Surrogate-model predictions

Q: What does ML-estimated HSE06 give for Al at a site normally held by Si next to a single Au atom replacing Si in silicon?
A: The binding energy (positive if they attract) (between neutral defects) is 1.33 eV.

Task: estimate the ML-HSE06 result for Ca on Zr's site next to interstitial O in monoclinic ZrO2 (remark: shallow levels aren't counted).
Answer: transition level above valence band (-2/-4) 2.89 eV

Task: estimate the ML-HSE06 result for Si occupying one Ce site paired with the O monovacancy at nearest-neighbour distance in fluorite CeO2.
Answer: binding energy (positive if they attract) (Si_Ce(0) + v_O(+1) → Si_Ce–v_O(+1)) 0.57 eV

Q: What does ML-estimated HSE06 give for Fe on the In sublattice with Fe on the Zn sublattice as its nearest neighbour in crystalline InGaZnO4, with Ga and Zn ordered in rows?
A: The association energy for Fe_In(-1) + Fe_Zn(0) → Fe_In–Fe_Zn(-1) is 0.1 eV.

Q: What does ML-estimated HSE06 give for the K_Al-N_O pair in theta-Al2O3?
A: The energy gain upon K_Al(+1) + N_O(+2) → K_Al–N_O(+3) is 3.83 eV.

Q: What does ML-estimated r2SCAN give for the 0 state of mobile interstitial Mo in AlN [P63mc] (wurtzite)?
A: The migration energy is 2.19 eV.

Task: estimate the ML-predicted r2SCAN result for W_i, q = +2 in ZnSe (zinc-blende).
Answer: migration barrier 1.1 eV

Q: What does ML-predicted HSE06 give for interstitial Mo atoms carrying total charge +2 in CaF2 [Fm-3m] (fluorite-type)?
A: The long-range migration barrier is 2.14 eV.

Q: What does ML-predicted r2SCAN give for the F interstitial in charge state +1 in SrTiO3 [I4/mcm] (tetragonal)?
A: The migration barrier is 1.84 eV.

Q: What does ML-predicted HSE06 give for indium replacing a gallium atom paired with a vacancy on the gallium site in wurtzite GaN?
A: The binding energy (positive if they attract) (Fermi level at mid-gap) is 0.14 eV.

Q: What does ML-HSE06 give for a complex of Lu substituting for Zr and the W-on-Hf substitution at nearest-neighbour separation in HfZrO4 [Pc] (an ordered alloy)?
A: The binding energy with the Fermi level at mid-gap is 0.48 eV.

Task: estimate the ML-predicted HSE06 result for substitutional Ta on the B site and Al occupying one B site side by side in cubic BN.
Answer: binding energy (positive if they attract) (between neutral defects) 0.39 eV

Task: estimate the surrogate HSE06 result for tantalum on the gallium site next to a hydrogen interstitial in 3C-GaP.
Answer: binding energy of the pair in charge state +3 -0.64 eV

Q: What does estimated HSE06 give for an As atom occupying a C site next to a Fe atom occupying a C site in diamond?
A: The neutral binding energy is 2.95 eV.

Q: What does ML-HSE06 give for an extra, interstitial cobalt atom beside a N_Ge substitution in germanium?
A: The binding energy (positive if they attract) (N_Ge(-1) + Co_i(+1) → N_Ge–Co_i(0)) is 1.14 eV.

Q: What does ML-predicted HSE06 give for P on As's site next to a vacancy of As in zinc-blende GaAs?
A: The pair binding energy (P_As(0) + v_As(+1) → P_As–v_As(+1)) is 0.14 eV.

Q: What does surrogate HSE06 give for one Na atom in place of a host Si atom as a nearest neighbour of a vacant Si site in β-Si3N4 (remark: shallow levels aren't counted)?
A: The -3/-4 level relative to the VBM is 3.34 eV.

Q: What does estimated HSE06 give for Mg on Ti's site next to interstitial Be in anatase (TiO2) (remark: shallow levels aren't counted)?
A: The (+3/+2) level measured from the valence band maximum is 0.57 eV.

Task: estimate the surrogate HSE06 result for Se(O) diffusing via V(O) in charge state 0 in ZrSiO4 (zircon-type).
Answer: migration barrier 3.97 eV

Q: What does ML-estimated HSE06 give for Be on In's site next to interstitial F in bixbyite In2O3 (remark: shallow levels aren't counted)?
A: The 0/-1 ionization level above the VBM is 1.37 eV.

Q: What does estimated r2SCAN give for Sn on the Si site paired with a Si vacancy in NiSi2 [Fm-3m] (fluorite-type)?
A: The activation energy for migration is 1.82 eV.

Q: What does estimated HSE06 give for the C_O-P_Hf pair in monoclinic HfO2?
A: The binding energy (positive if they attract) (C_O(-2) + P_Hf(-1) → C_O–P_Hf(-3)) is 0.75 eV.

Q: What does ML-HSE06 give for the As_Zn-Ti_Zn complex in zinc-blende ZnTe (remark: shallow levels aren't counted)?
A: The transition level for +2/+1 relative to the VBM is 0.5 eV.

Q: What does estimated r2SCAN give for the S_O-V_O pair carrying total charge -2 in La2O3 (hexagonal)?
A: The hopping barrier for long-range diffusion is 2.83 eV.

Q: What does estimated HSE06 give for the Cu-on-Zn substitution and the Fe interstitial side by side in wurtzite ZnO [P63mc] (remark: shallow levels aren't counted)?
A: The +1/0 level, VBM-referenced is 2.14 eV.

Q: What does surrogate HSE06 give for Ga on W's site next to O on S's site in 2H-WS2 [P63/mmc]?
A: The binding energy (positive if they attract) (Ga_W(0) + O_S(0) → Ga_W–O_S(0)) is 0.29 eV.

Q: What does ML-predicted HSE06 give for the +3 state of Ga in interstitial configuration in LiTaO3 [R3c] (rhombohedral)?
A: The activation energy for migration is 1.82 eV.

Task: estimate the ML-HSE06 result for the +1 state of diffusing K interstitials in InP [F-43m] (zinc-blende).
Answer: activation energy for migration 1.23 eV

Q: What does surrogate HSE06 give for As on the S sublattice directly beside one W atom in place of a host Mo atom in molybdenite (MoS2) [P63/mmc]?
A: The Fermi-level-dependent binding energy at the conduction band's bottom is -0.06 eV.

Task: estimate the ML-predicted HSE06 result for the 1NN complex of a single Mn interstitial with N occupying one Si site in 4H-SiC (remark: shallow levels aren't counted).
Answer: 0/-1 transition level relative to the CBM (downward) 0.24 eV

Task: estimate the estimated HSE06 result for the 1NN complex of substitutional As on the Ge site with substitutional K on the Si site in zinc-blende SiGe (an ordered alloy) (remark: shallow levels aren't counted).
Answer: transition level above valence band (+1/0) 0.12 eV

Q: What does ML-predicted HSE06 give for Ba on Ga's site next to Cu on Ga's site in β-Ga2O3 (remark: shallow levels aren't counted)?
A: The -2/-3 transition level relative to the CBM (downward) is 0.91 eV.